These calculated values have been blurred a little, so none is exact

formula; case; theory; binding energy at E_F = mid-gap [eV]
α-GaN; C on N's site next to interstitial H; approximate HSE06; 1.6